Estimates from a network trained on simulations for possibly hypothetical materials (not first-principles results).

At the ML-r2SCAN+rVV10 level, Rb2LiInSb2 [Ibam] shows a hole mass of 0.70 m_e. At the ML-r2SCAN level, an isolated S solute atom in ω-Ti shows a heat of solution from its element of -1.45 eV. At the ML-r2SCAN+rVV10 level, a-Si0.8B0.2O1.34N0.38 (remark: a learned potential made the glass) shows a Young's modulus of 84 GPa. According to ML-r2SCAN+rVV10, the (113) face of CSb2 [Cmce, #64] has a surface energy of 0.30 J/m². According to ML-r2SCAN+rVV10, InGaAs2(100) [zincblende (110)] grown on Sr2Si(010) (remark: this method failed a lab check) has a work of separation of 1.49 J/m². According to ML-HSE06 with spin–orbit coupling, Ge0.875Sn0.125/In0.0625Al0.9375As on InP(110) (remark: this method failed a lab check) has a hole barrier from the first layer into the second of 1.09 eV. According to ML-r2SCAN, ZrTiV2B8 [P6/mmm, #191] has a formation energy of -0.91 eV per atom. According to ML-r2SCAN, an YCu5/6H-SiC(000-1) Schottky junction has an interface energy of 1.36 J/m². According to ML-r2SCAN, KAg2Se2 [I4/mmm, #139] has a plasma energy in r2SCAN of 2.82 eV. According to ML-r2SCAN+U, Ta2Mn4Co9O24 [Imm2, #44] (remark: without LO-TO splitting) has a highest zone-center phonon frequency of 772 cm⁻¹. At the ML-r2SCAN+rVV10 with HSE06 band edges level, an InSe(0001) (P6_3/mmc)/AgAuF4(101) heterostructure shows a valence offset (film less substrate) of 1.32 eV. According to ML-r2SCAN, the Cu host with Au solute at T = 850 K has a free energy of segregation to grain boundaries of -0.32 eV.